Output of a DFT surrogate for real and hypothetical materials (not calculations):

Within ML-r2SCAN, La39Ni61 metallic glass (remark: a learned potential made the glass) is found to have a formation energy per atom (E_form) of -0.24 eV per atom.